# Estimates from a network trained on simulations for materials that may not exist (not simulated directly)

Formula & Space group & Theory & Mean sound velocity vm [km/s] \\
\hline
AuNiSr3 & C2/m & ML-DFT (r2SCAN) & 1.68 \\
AgF5Ge & C2/c & ML-DFT (r2SCAN) & 1.86 \\
Ga2MgY2 & P4/mbm & ML-DFT (r2SCAN) & 3.37 \\
Ir2Si2Y & Fddd & ML-DFT (r2SCAN) & 2.90 \\